Neural-network predictions (not calculations):

Calculations on amorphous (Bi2O3)0.538(BaO)0.462 with ML-r²SCAN+rVV10 (remark: a learned potential made the glass) yield a density of 7.15 g/cm^3. Calculations on amorphous As21Sb30Te34Se15 with ML-r²SCAN+rVV10 (remark: a learned potential made the glass) yield an elastic modulus (E) of 21.2 GPa. Calculations on SrCa2Ga3Ir2 [P6_3mc] with ML-r2SCAN meta-GGA yield an E_form of -0.61 eV/atom. Calculations on Os(0001) on Ta2O5(100) (B-type pentoxide structure) with ML-r²SCAN+rVV10 (remark: this method failed a lab check) yield a reversible work per unit area to separate the interface into two free surfaces of 1.36 J m⁻². With ML-rev-vdW-DF2, we obtain for Li2SrNi [R3m] an E_form of 0.03 eV/atom. With ML-r2SCAN meta-GGA, we obtain for SnPtO3 [R-3c] an electronic part of the relative permittivity at the r²SCAN level of 8.3. With ML-r2SCAN meta-GGA, we obtain for a NbSi gate on amorphous ZrO2 (remark: a learned potential made the glass; this method failed a lab check) an effective gate work function φm,eff of 4.03 eV. With ML-HSE06 hybrid DFT, we obtain for the (001) surface of Y2Cu(CrO4)2(TeO3)2 [P-1] (from the bulk band edges) a VBM depth below vacuum of 7.91 eV. With ML-DFT (PBEsol), we obtain for Tc3WC4 [Imma] a bulk elastic modulus of 367 GPa. Calculations on amorphous Al64Y24La12 oxide with ML-r²SCAN with HSE06's shift (remark: a learned potential made the glass; this method failed a lab check) yield an estimated Tauc optical gap of 5.98 eV. With an ML model of a learned potential, we obtain for amorphous Ge29Ga14S49Se8 a density of 3.55 g/cm^3. With ML-r²SCAN+rVV10, we obtain for Zr2Br3Cl3 [Amm2] a hole effective mass of 0.296 m₀. With ML-r²SCAN+rVV10 with HSE06 band edges, we obtain for Pm-3m BaSnO3(100) on Fm-3m Rb2O(111) a VBM of BaSnO3 relative to Rb2O of -1.83 eV. With ML-optB86b-vdW, we obtain for GaGe6Bi2Ir3 [Cmcm] an E_form of -0.16 eV/atom. Calculations on a dilute Cu impurity in Hf (hafnium) [P6/mmm] with ML-r2SCAN meta-GGA yield an enthalpy of dissolution of the solute from its elemental form of 0.66 eV. With ML-r2SCAN meta-GGA, we obtain for CrSi23O48 [C2] an electronic part of the relative permittivity at the r²SCAN level of 2.38.